Machine-learning estimates, not calculations

| Compound | Symmetry | Case | Theory | Binding energy (positive if they attract) (between neutral defects) [eV] |
|---|---|---|---|---|
| monoclinic HfO2 | P21/c | Te on O's site next to interstitial Hf | estimated DFT-HSE06 | 0.96 |